These calculated values have been blurred a little, so none is exact

| compound | symmetry | system | functional | result |
|---|---|---|---|---|
| wurtzite GaN | P63mc | O-on-N substitution as a nearest neighbour of substitutional Mn on the Ga site | approximate HSE06 | binding energy evaluated at the valence band's top -0.56 eV |
| monoclinic HfO2 | - | Si at a site normally held by Hf in the first coordination shell of Lu substituting for Hf | approximate HSE06 | reaction energy gain for Lu_Hf(-1) + Si_Hf(+1) → Lu_Hf–Si_Hf(0) 0.72 eV |